Surrogate-model predictions

Cc Cu2SnS3(010) covered by I4/m Ga2Te5(101) by ML-predicted r2SCAN+rVV10 -> work of interfacial separation 0.89 J/m2
Cmc2_1 Sr2Nb2O7(010) covered by R-3m KDyS2(10-14) by ML-predicted r2SCAN+rVV10 -> work of interfacial separation 0.82 J/m2
Fm-3m Rb2S(110) covered by I-4 Zr3Te(110) by ML-predicted r2SCAN+rVV10 (remark: this method failed a lab check: work of separation) -> work of interfacial separation 1.12 J/m2
Pm-3m HoMg(100) covered by Pnma Ir3Si4(100) by ML-predicted r2SCAN+rVV10 -> work of interfacial separation 3.82 J/m2
I41/amd WB(112) on F-43m CuI(100) by ML-predicted r2SCAN+rVV10 (remark: this method failed a lab check: work of separation) -> work of interfacial separation 1.18 J/m2
R-3m CuAlO2(01-12) covered by Pm-3m NbRh3(110) by ML-predicted r2SCAN+rVV10 (remark: this method failed a lab check: work of separation) -> work of interfacial separation 1.59 J/m2
P6_3mc MgTe(10-10) covered by I4/mcm W2B(101) by ML-predicted r2SCAN+rVV10 (remark: this method failed a lab check: work of separation) -> work of interfacial separation 1.51 J/m2
Fm-3m Na2Se(111) on F-43m CdSe(110) by ML-predicted r2SCAN+rVV10 -> work of interfacial separation 0.37 J/m2
Na(110) on W-ended W2B(001) (CuAl2 structure) by ML-predicted r2SCAN+rVV10 (remark: this method has passed no lab check, and failed one on pairs that react) -> work of separation (WoS) 1.65 J/m2
Fm-3m NaBr(110) covered by Pm-3m ScAl3(110) by ML-predicted r2SCAN+rVV10 (remark: this method failed a lab check: work of separation) -> work of interfacial separation 0.89 J/m2
P6_3/m LaBr3(11-20) covered by I4/mmm NbGa3(101) by ML-predicted r2SCAN+rVV10 (remark: this method failed a lab check: work of separation) -> work of interfacial separation 0.48 J/m2
Fm-3m CeO2(110) covered by Cmcm LaRh(010) by ML-predicted r2SCAN+rVV10 (remark: this method failed a lab check: work of separation) -> work of interfacial separation 1.96 J/m2
P-3m1 SrZn2As2(0001) covered by Pm-3m Cu3Au(110) by ML-predicted r2SCAN+rVV10 (remark: this method failed a lab check: work of separation) -> work of interfacial separation 2.08 J/m2
P-3m1 La2O2S(01-11) covered by P2_1/m HfTe3(001) by ML-predicted r2SCAN+rVV10 (remark: this method failed a lab check: work of separation) -> work of interfacial separation 0.55 J/m2
Pnnm NiSb2(110) covered by I4/mmm In(101) by ML-predicted r2SCAN+rVV10 -> work of interfacial separation 1.53 J/m2
Fm-3m Pt(100) on P4/mmm K2PdCl4(111) by ML-predicted r2SCAN+rVV10 (remark: this method failed a lab check: work of separation) -> work of interfacial separation 0.93 J/m2
I4_1/amd Sn(100) covered by I4/mmm TiH2(101) by ML-predicted r2SCAN+rVV10 -> work of interfacial separation 1.29 J/m2
Fm-3m Pd(100) covered by P4_2/mnm V8N(110) by ML-predicted r2SCAN+rVV10 -> work of interfacial separation 5.49 J/m2
Fd-3m NdPt2(111) covered by R-3m HgIn(01-12) by ML-predicted r2SCAN+rVV10 -> work of interfacial separation 2.37 J/m2
Pm-3m HfRu(110) covered by P6_3/mmc Cd(10-11) by ML-predicted r2SCAN+rVV10 -> work of interfacial separation 2.67 J/m2
Fm-3m CoSi2(110) covered by P6_3/mmc Sr(0001) by ML-predicted r2SCAN+rVV10 -> work of interfacial separation 2.34 J/m2
Fm-3m LaBi(100) covered by Pm-3m YPd3(100) by ML-predicted r2SCAN+rVV10 -> work of interfacial separation 2.12 J/m2
Pm-3m TmTl(111) on P42/mnm CoGa3(111) by ML-predicted r2SCAN+rVV10 -> work of interfacial separation 2.52 J/m2
I-42d AgInTe2(001) covered by P2_13 RuSi(100) by ML-predicted r2SCAN+rVV10 -> work of interfacial separation 1.72 J/m2